Estimated by a model fitted to DFT

R-3m PdCoO2(0001) on P42/nmc HgI2(001) | estimated r2SCAN+rVV10 (remark: this method failed a lab check: work of separation) | work of separation: 1.8 J/m²
Be(10-10) on SnS(100) | estimated r2SCAN+rVV10 (remark: this method failed a lab check: work of separation) | work of separation: 0.8 J/m²
ScNiSb(110) on ThOTe(001) | estimated r2SCAN+rVV10 | work of separation: 0.9 J/m²
V(100) on Te(10-10) | estimated r2SCAN+rVV10 (remark: this method failed a lab check: work of separation) | work of separation: 3.1 J/m²